{"formula": "Cu2HgSiO2S2", "sg": "C2", "case": "native S interstitial (S_{i})", "xc": "an ML model of the study of a defect (r2SCAN, against HSE06's band edges)", "remark": "further charges may be stable", "defect formation energy for a midgap Fermi level, minimized over the allowed atomic chemical potentials [eV]": 2.26}
{"formula": "AgCu2TaTe2Se2", "sg": "Cmm2", "case": "H in an interstitial position (H_{i})", "xc": "an ML model of the study of a defect (r2SCAN, against HSE06's band edges)", "remark": "further charges may be stable", "defect formation energy for a midgap Fermi level, minimized over the allowed atomic chemical potentials [eV]": 1.95}
{"formula": "KIn4I5", "sg": "I4/m", "case": "H in an interstitial position (H_{i})", "xc": "an ML model of the study of a defect (r2SCAN+rVV10, against HSE06's band edges)", "remark": "further charges may be stable", "defect formation energy for a midgap Fermi level, minimized over the allowed atomic chemical potentials [eV]": 1.58}
{"formula": "SrMgTe2", "sg": "P-3m1", "case": "Mg-on-Te antisite (Mg_{Te}), in the growth that favours it most", "xc": "ML-r2SCAN with HSE06 band edges", "remark": "further charges may be stable", "E_form (EF at midgap) [eV]": 1.86}
{"formula": "Mg3SbP", "sg": "Ibca", "case": "Mg-on-Sb antisite (Mg_{Sb}), in the growth that favours it most", "xc": "ML-r2SCAN+rVV10 with HSE06 band edges", "remark": "further charges may be stable", "E_form (EF at midgap) [eV]": 2.14}
{"formula": "HfSnGe2O7", "sg": "C2", "case": "Hf vacancy, in the growth that favours it most", "xc": "ML-r2SCAN with HSE06 band edges", "remark": "further charges may be stable", "E_form (EF at midgap) [eV]": 1.13}
{"formula": "Mg2Al2Se5", "sg": "P-3m1", "case": "Li on Mg's site, in the growth that favours it most", "xc": "ML-r2SCAN+rVV10 with HSE06 band edges", "remark": "further charges may be stable", "E_form (EF at midgap) [eV]": 0.37}
{"formula": "magnesium sulfide", "sg": "Fm-3m", "case": "Dy at the Mg position (Dy_{Mg}), in the growth that favours it most", "xc": "ML-r2SCAN with HSE06 band edges", "remark": "further charges may be stable", "E_form (EF at midgap) [eV]": -0.58}